Estimates, from a fitted model

Columns: ML-estimated band gap [electronvolts]; ML-estimated melting point [kelvins]
Gd$_{2}$In$_{6}$GeSe$_{13}$: 1.46 1176
Sb$_{0.97}$Bi$_{0.03}$TeOs: 0.30 1602
Sr(InSe$_{2}$)$_{2}$: 2.38 1246
AlInTe$_{2}$Se: 1.61 1086
RuS$_{1.9306}$Te$_{0.0394}$ [Pa$\bar{3}$, no. 205]: 1.35 1907
Ag$_{2}$BaSiO$_{4}$: 2.67 1413
Sr4Ge3S9Cl2 [P63]: 2.90 1234
Cs2AgBiBr3.13I2.87: 2.06 806